Estimated by a model fitted to DFT

Crystal  Theory  Remark  Work of separation [J/m^2]
Pmc21 AlInN2(100) [wurtzite (11-20)] on C2/c BiO2(100)  surrogate r²SCAN+rVV10  -  1.5
Fm-3m NiSi2 (110) with a Pm-3m PrCd (110) overlayer  surrogate r²SCAN+rVV10  -  2.7
I4/mmm In (110) with a R-3c Ni3C (11-23) overlayer  surrogate r²SCAN+rVV10  -  2.6
I41/amd Sn(110) on R-3m NaInSe2(10-14)  surrogate r²SCAN+rVV10  this method failed a lab check: work of separation  0.4
Im-3m Nb(110) on P21/c SrNb2O6(101)  surrogate r²SCAN+rVV10  this method failed a lab check: work of separation  2.2
P-3m1 PtS2 (0001) with an Imm2 Cu2SnTe3 (101) overlayer  surrogate r²SCAN+rVV10  this method failed a lab check: work of separation  0.5
I4/mmm WSi2(001) on Pm-3m LaPb3(100)  surrogate r²SCAN+rVV10  -  2.2
Im-3m Mo(111) on Pnma SnS(100)  surrogate r²SCAN+rVV10  this method failed a lab check: work of separation  2.6
P6/mmm VB2 (10-11) with a Fm-3m Co2FeAl (111) overlayer  surrogate r²SCAN+rVV10  -  3.8
Nb (110) bonded to Mo2B (101)  surrogate r²SCAN+rVV10  this method has passed no lab check, and failed one on pairs that react  5
Al3Sc (111) bonded to PdCoO2 (01−12)  surrogate r²SCAN+rVV10  this method has passed no lab check, and failed one on pairs that react  3
Ti (0001) bonded to B-terminated AlB2 (0001)  surrogate r²SCAN+rVV10  this method has passed no lab check, and failed one on pairs that react  6.4
P6/mmm SrPd5 (11-21) with an I4/mcm W5Si3 (101) overlayer  surrogate r²SCAN+rVV10  -  4.2
Imm2 Cu2SnTe3 (010) with a Pm-3m LiTl (110) overlayer  surrogate r²SCAN+rVV10  -  0.9
Pm-3m Ba3SnO (100) with a P6/mmm NbAu2 (10-10) overlayer  surrogate r²SCAN+rVV10  -  2
Fm-3m Rh(111) on Pbam Ti9Se2(010)  surrogate r²SCAN+rVV10  -  3.9
P63/mmc Zr (0001) with a Pmmn TaNi3 (100) overlayer  surrogate r²SCAN+rVV10  -  4.4
I-42d CuBSe2 (110) with a Pm-3m RuAl (111) overlayer  surrogate r²SCAN+rVV10  this method failed a lab check: work of separation  2.3
Pm-3m ThRh3(110) on Pm-3m Pd3Sn(111)  surrogate r²SCAN+rVV10  -  3.4
P-6m2 TaN (10-10) with an Im-3m Ir3Ge7 (100) overlayer  surrogate r²SCAN+rVV10  -  1.8
I-42m Cu2ZnSiTe4 (001) with a Fm-3m ScSe (100) overlayer  surrogate r²SCAN+rVV10  this method failed a lab check: work of separation  0.5
F-43m GaSb (110) with a Pm-3m Ba3SnO (110) overlayer  surrogate r²SCAN+rVV10  this method failed a lab check: work of separation  0.8
Fd-3m Si (110) with a P-421c Pd4S (100) overlayer  surrogate r²SCAN+rVV10  this method failed a lab check: work of separation  3.9
Cmc21 BaZnF4 (010) with a P4/mbm Nb3B2 (111) overlayer  surrogate r²SCAN+rVV10  this method failed a lab check: work of separation  0.9
P-62m TaN(10-11) on I4mm BaSrTi2O6(100) [perovskite (110)]  surrogate r²SCAN+rVV10  this method failed a lab check: work of separation  2.1
Fd-3m LaPt2 (110) with an I4/mcm Ta2B (101) overlayer  surrogate r²SCAN+rVV10  -  4.5
Fd-3m LaRh2 (100) with a R-3m Sb (0001) overlayer  surrogate r²SCAN+rVV10  -  2.2
Pm-3m TlBr(110) on Fd-3m Y2Ti2O7(110)  surrogate r²SCAN+rVV10  -  0.5
I4/m Hf5Te4(110) on R-3m Sb2Te3(0001)  surrogate r²SCAN+rVV10  this method failed a lab check: work of separation  0.6
Cmcm ZrGe2 (010) with an I41md TaP (001) overlayer  surrogate r²SCAN+rVV10  -  4.4
R-3m RbHoO2 (10-11) with a P6/mmm NbAu2 (10-11) overlayer  surrogate r²SCAN+rVV10  this method failed a lab check: work of separation  1.2
P42/mnm V8N(100) on P21/m TaSe3(001)  surrogate r²SCAN+rVV10  -  3.1